Rough figures, taken from calculations and perturbed at random.

For the p-type Schottky barrier height for the TiB2(10-11)/cubic CdSe(110) interface (remark: this method failed a lab check: a barrier's change between two metals on one substrate), the approximate r2SCAN+rVV10 with HSE06 band edges value is about 1.40 eV.
If approximate r2SCAN with HSE06 band edges is used for a Mo3Ge/diamond(100) stack (remark: this method failed its lab check), the resulting p-type Schottky barrier height is 0.72 eV.
Within approximate r2SCAN+rVV10 with HSE06 band edges, the p-type Schottky barrier height for Fm-3m TiC(100) on C2/m In2Ge2O7(010) (remark: this method failed a lab check: a barrier's change between two metals on one substrate) comes to about 2.95 eV.
For the Ta2N(0001)/AlSb(111)B interface (remark: this method failed a lab check: a barrier's change between two metals on one substrate), we find the approximate r2SCAN+rVV10 with HSE06 band edges p-type Schottky barrier height to be about 0.37 eV.
At the approximate r2SCAN with HSE06 band edges level, the p-type Schottky barrier height for Ir2Si on 6H-SiC(000-1) (remark: this method failed its lab check) is about 1.8 eV.
